Formula & Symmetry & Theory & R2SCAN gap without the coupling [eV] \\
\hline
Au$_2$Be$_3$N$_4$ & No. 15 & ML-r²SCAN & 1.02 \\